(100)-oriented MgF₂ surface (Pbcn, orthorhombic) / ML-r2SCAN+rVV10 / surface energy per unit area 0.99 J/m²
C2H3CuO2 (P21/m), (001) surface / ML-r2SCAN+rVV10 / surface energy per unit area 0.17 J/m²
(110)-oriented Rh₃Al₄ surface (I4/mmm, tetragonal) / ML-r²SCAN / surface energy per unit area 1.59 J/m²
(001)-oriented PbPu₂O₂ surface (I4/mmm, tetragonal) / ML-r²SCAN / surface energy per unit area 1.01 J/m²
KSiIO6 (P312), (11-22) surface / ML-r²SCAN / surface energy per unit area 0.74 J/m²
(116)-oriented Sr₂Rh₃Ga₃ surface (Immm, orthorhombic) / ML-r²SCAN / surface energy per unit area 1.07 J/m²
(110)-oriented Pt₁₂InSb₃ surface (Fmm2, orthorhombic) / ML-r²SCAN / surface energy per unit area 1.20 J/m²
(201̄)-oriented Y₅Sc₅CuAgSe₈ surface (C2/m, monoclinic) / ML-r²SCAN / surface energy per unit area 0.67 J/m²
(110)-oriented AgHgVO₄ surface (C2/c, monoclinic) / ML-r2SCAN+U / surface energy per unit area 0.43 J/m²
(130)-oriented Sc₅Os₄Sb surface (P4/m, tetragonal) / ML-r²SCAN / surface energy per unit area 1.75 J/m²
(001)-oriented Te₂O₃Cl₂ surface (P1̄, triclinic) / ML-r2SCAN+rVV10 / surface energy per unit area 0.21 J/m²
(112)-oriented Al₃AsP₂ surface (P4₂/mmc, tetragonal) / ML-r2SCAN+rVV10 / surface energy per unit area 0.94 J/m²
(001)-oriented PdPtSi₂ surface (P2₁/m, monoclinic) / ML-r²SCAN / surface energy per unit area 1.45 J/m²
(100)-oriented BiInSbO₆ surface (P4₂nm, tetragonal) / ML-r²SCAN / surface energy per unit area 0.79 J/m²
Sr6Be8Cd2SbSe14 (P4mm), (001) surface / ML-r2SCAN+rVV10 / surface energy per unit area 0.58 J/m²
(001)-oriented AcAsCs surface (P4mm, tetragonal) / ML-r²SCAN / surface energy per unit area 0.09 J/m²
(310)-oriented CdLa₂Te₄ surface (Fd3̄m, cubic) / ML-r²SCAN / surface energy per unit area 0.42 J/m²
Cs2Ac2PaS6 (C2/m), (10-1) surface / ML-r2SCAN+rVV10 / surface energy per unit area 0.46 J/m²
(001)-oriented Rb₂GdScS₄ surface (P1̄, triclinic) / ML-r2SCAN+rVV10 / surface energy per unit area 0.48 J/m²
Li3BeH5 (I4/mcm), (100) surface / ML-r²SCAN / surface energy per unit area 0.43 J/m²
Ce4AuAs3 (R-3m), (01-18) surface / ML-r2SCAN+rVV10 / surface energy per unit area 0.89 J/m²
Cu2Zn7 (C2/m), (11-3) surface / ML-r²SCAN / surface energy per unit area 1.00 J/m²
(001)-oriented FrAlTi₃O₈ surface (Cm, monoclinic) / ML-r²SCAN / surface energy per unit area 0.68 J/m²
(001)-oriented SiCl₄ surface (I4̄2m, tetragonal) / ML-r²SCAN / surface energy per unit area 0.03 J/m²